Surrogate-model predictions

ML-estimated r2SCAN+rVV10 run on tetragonal BiOCl(001)/cubic Li2AgSb(110) finished: work of separation W_sep = 0.52 J/m2